Estimates, from a fitted model

Columns: ML-estimated elastic constant C33 [GPa]; ML-estimated Debye temperature [K]; ML-estimated thermal conductivity [W m⁻¹ K⁻¹]; ML-estimated mean atomic volume [Å³]; ML-estimated bulk modulus [GPa]
intermetallic Zr₀.₀₁Hf₀.₉₉ (P6₃/mmc) is 195 250 25 22.4 111
Sr₂Ge₄C₃ is 129 310 12 18.64 62
Sc₃Mn₃Al₅.₉₅Ni₁.₀₅Si₅ is 228 550 5.9 14.78 121
aluminum dichloride (AlCl₂) is 20.0 180 2.6 27.9 10.1
Fe₂SiSe is 125 340 6.4 14.45 85
Ca₀.₉₈Mn₀.₀₂O₂H₂ is 34.0 410 13 10.80 32.8
W₂Li₃N₃O₁₅ is 56 300 1.7 11.65 33.6
Co₂YB₂C is 284 530 25 10.87 192
B₅Ta₂ is 512 670 64 8.95 302
Fe₂LaB₂C is 250 510 9 11.94 164
Mg₀.₀₆₃Zr₀.₀₆₃Al₀.₂₁₈₅Fe₀.₆₅₅₅N is 286 560 13 10.90 170
Co4Ta is 346 380 18 12.17 218
gadolinium nickel vanadium oxide (GdNi₂V₂O) is 238 370 4.0 13.80 150
Sr2InN2 is 141 310 3.0 20.1 68
intermetallic Al₃.₁₉Ni₀.₈₁ is 191 490 39 15.28 106
tantalum niobium silicide (Ta₀.₀₈Nb₀.₉₂Si₂) is 470 660 24 14.55 192
aluminum scandium nitride (Al₀.₂₇Sc₀.₇₃N) is 420 850 10 10.64 209
Mg₂Zn₄Ge₃O₁₂ is 217 410 5.5 12.88 113
Ta0.04Nb0.96 is 261 270 44 18.08 173
BiYSr₄Zn₂O₉ is 189 360 1.0 15.12 97
indium(III) arsenate (InAsO₄) is 157 390 11 12.81 88
chromium gallium nitride (CrGa₃N₄) is 340 570 18 11.20 179
GeC is 405 740 536 11.92 198
In₂CrTl₃Se₂S₄ is 70 170 0.47 24.9 38.2